Estimated by a model fitted to DFT

crystal & symmetry & case & functional & result \\
\hline
rutile TiO2 & P42/mnm, tetragonal & Lu_Ti-B_Ti complex & surrogate HSE & binding energy (positive if they attract) (Fermi level at the host's own trapped hole's level) 0.73 eV \\
monoclinic ZrO2 & - & Cl_i-Ge_Zr complex & ML-predicted HSE & binding energy (positive if they attract) (Fermi level at mid-gap) 0.75 eV \\
B4 ZnO & - & Cu_i-Si_Zn complex & ML-estimated HSE & binding energy (positive if they attract) (Si_Zn(+2) + Cu_i(+1) → Si_Zn–Cu_i(+3)) -1.01 eV \\
h-BN & P63/mmc & C on N's site next to Sn on B's site & ML-HSE & binding energy (positive if they attract) (Fermi level at the valence band's top) 0.66 eV \\
cassiterite (SnO2) & - & S_O-Mn_Sn complex & ML-estimated HSE & binding energy (positive if they attract) (Mn_Sn(+1) + S_O(+2) → Mn_Sn–S_O(+3)) 1.02 eV \\
monoclinic HfO2 & P21/c, monoclinic & W_Hf-I_O complex & surrogate HSE & binding energy (positive if they attract) (I_O(+1) + W_Hf(0) → I_O–W_Hf(+1)) 0.68 eV \\
wurtzite AlN & - & Zn_Al-Sn_Al complex & surrogate HSE & binding energy (positive if they attract) (Sn_Al(+1) + Zn_Al(-1) → Sn_Al–Zn_Al(0)) 0.59 eV \\
monoclinic Ga2O3 & - & In_Ga-I_O complex & surrogate HSE & binding energy (positive if they attract) (Fermi level at the conduction band's bottom) -0.07 eV \\
MgO & Fm-3m, cubic & Se_O-Se_O complex & ML-HSE & binding energy (positive if they attract) (Se_O(+1) + Se_O(+1) → Se_O–Se_O(+2)) 1.23 eV \\
diamond cubic Si & Fd-3m, cubic & Si_i-Ba_Si complex & ML-estimated HSE & binding energy (positive if they attract) (Ba_Si(0) + Si_i(+2) → Ba_Si–Si_i(+2)) 2.39 eV \\
zinc-blende GaAs & F-43m & C on As's site next to interstitial F & estimated HSE & binding energy (positive if they attract) (between neutral defects) 1.14 eV \\
2H-MoS2 & P63/mmc, hexagonal & H_i-Sr_Mo complex & ML-HSE & binding energy (positive if they attract) (Sr_Mo(-1) + H_i(+1) → Sr_Mo–H_i(0)) 1.12 eV \\